ML-r2SCAN meta-GGA predicts that a-NiZrTe (atomic ratio Ni:Zr:Te = 78:7:15) (remark: a learned potential made the glass) has a formation energy of -0.09 eV/atom.
ML-r2SCAN meta-GGA predicts that FeZrB metallic glass (atomic ratio Fe:Zr:B = 60:7:33) (remark: a learned potential made the glass) has a formation energy of -0.07 eV/atom.
ML-r2SCAN+rVV10 predicts that a-Al₂₇Ta₈Si₁.₅O₆₃.₅ (remark: a learned potential made the glass) has a formation energy of -3.15 eV/atom.
ML-r2SCAN+rVV10 predicts that a-P₂₄Mg₄.₃Ta₂.₁O₆₉.₆ (remark: a learned potential made the glass) has a formation energy of -2.46 eV/atom.
ML-r2SCAN+rVV10 predicts that a-Ti₁₈.₄La₁₆.₂Zr₁.₄O₆₄ (remark: a learned potential made the glass) has a formation energy of -3.60 eV/atom.
ML-r2SCAN+rVV10 gives a-Si₂₀.₅Bi₇.₉Al₇.₅O₆₄.₁ (remark: a learned potential made the glass) a formation energy of -2.70 eV/atom.
ML-r2SCAN+rVV10 gives amorphous In77Sn19Ge4 oxide (remark: a learned potential made the glass) a formation energy of -1.77 eV/atom.
ML-r2SCAN+rVV10 gives amorphous Ta68W27Ti5 oxide (remark: a learned potential made the glass) a formation energy of -2.79 eV/atom.
ML-r2SCAN+rVV10 predicts that a-La₁₉Ta₉.₉Nb₅.₁O₆₆ (remark: a learned potential made the glass) has a formation energy of -3.47 eV/atom.
ML-r2SCAN+rVV10 predicts that amorphous P24C52H24 at 2.502 g/cm³ (remark: a learned potential made the glass) has a formation energy of 0.28 eV/atom.
ML-r2SCAN+rVV10 predicts that a-B₁₄.₈Ba₁₂.₄Si₁₂.₈O₆₀.₁ (remark: a learned potential made the glass) has a formation energy of -2.97 eV/atom.
ML-r2SCAN+rVV10 predicts that amorphous Te40Sb30Ta24Ga6 oxide (remark: a learned potential made the glass) has a formation energy of -1.77 eV/atom.
ML-r2SCAN+rVV10 predicts that a-Bi₃₆.₄La₃.₆O₆₀ (remark: a learned potential made the glass) has a formation energy of -1.48 eV/atom.
ML-r2SCAN+rVV10 gives amorphous Si65Ba26Al9 oxynitride with 63% N (remark: a learned potential made the glass) a formation energy of -1.89 eV/atom.
ML-r2SCAN+rVV10 predicts that amorphous Mg38Si36Fe26 oxide (remark: a learned potential made the glass) has a formation energy of -2.79 eV/atom.
ML-r2SCAN+rVV10 gives a-GaSiSe (atomic ratio Ga:Si:Se = 33:19:48) (remark: a learned potential made the glass) a formation energy of -0.39 eV/atom.
ML-r2SCAN+rVV10 gives amorphous Sn77Ga23 oxide (remark: a learned potential made the glass) a formation energy of -1.78 eV/atom.
ML-r2SCAN meta-GGA gives FeMo metallic glass (atomic ratio Fe:Mo = 61:39) (remark: a learned potential made the glass) a formation energy of 0.28 eV/atom.
ML-r2SCAN+rVV10 gives amorphous Te18Ge14Se68 (remark: a learned potential made the glass) a formation energy of -0.04 eV/atom.
ML-r2SCAN meta-GGA gives CoFeB metallic glass (atomic ratio Co:Fe:B = 32:29:39) (remark: a learned potential made the glass) a formation energy of -0.05 eV/atom.
ML-r2SCAN+rVV10 predicts that a-MgSbSe (atomic ratio Mg:Sb:Se = 15:32:53) (remark: a learned potential made the glass) has a formation energy of -0.45 eV/atom.
ML-r2SCAN+rVV10 gives a-Sn₂₇.₄Al₄.₉Zn₂.₈O₆₄.₉ (remark: a learned potential made the glass) a formation energy of -1.90 eV/atom.
ML-r2SCAN+rVV10 predicts that amorphous Si89Y6C5 oxynitride with 51% N (remark: a learned potential made the glass) has a formation energy of -1.91 eV/atom.
ML-r2SCAN meta-GGA predicts that WTiZn metallic glass (atomic ratio W:Ti:Zn = 45:43:12) (remark: a learned potential made the glass) has a formation energy of 0.20 eV/atom.
ML-r2SCAN+rVV10 gives a-Ta–Al–O–N (20.7 at.% Ta, 12.7 at.% Al, 58.7 at.% O and 8 at.% N) (remark: a learned potential made the glass) a formation energy of -2.85 eV/atom.
ML-r2SCAN+rVV10 predicts that a-Al₁₈.₂Zr₁₁.₃Hf₆.₉O₆₃.₆ (remark: a learned potential made the glass) has a formation energy of -3.47 eV/atom.
ML-r2SCAN+rVV10 predicts that a-SiB₀.₈₃₇N₀.₄₈₈ (2.343 g/cm3) (remark: a learned potential made the glass) has a formation energy of -0.15 eV/atom.
ML-r2SCAN+rVV10 gives amorphous Si39Sn29Ta18Al14 oxide (remark: a learned potential made the glass) a formation energy of -2.59 eV/atom.
ML-r2SCAN+rVV10 gives a-Ti₂₅.₂Te₆.₆Nb₁.₃O₆₆.₉ (remark: a learned potential made the glass) a formation energy of -2.82 eV/atom.
ML-r2SCAN+rVV10 predicts that a-Ti₂₃Hf₇.₈Al₃O₆₆.₂ (remark: a learned potential made the glass) has a formation energy of -3.40 eV/atom.
ML-r2SCAN+rVV10 gives a-Si–Al–La–Zr–O–N (26.6 at.% Si, 5.3 at.% Al, 4.5 at.% La, 4.5 at.% Zr, 23 at.% O and 36 at.% N) (remark: a learned potential made the glass) a formation energy of -1.97 eV/atom.
ML-r2SCAN+rVV10 gives a-Hf₂₁.₇Si₉Zr₂.₇O₆₆.₇ (remark: a learned potential made the glass) a formation energy of -3.50 eV/atom.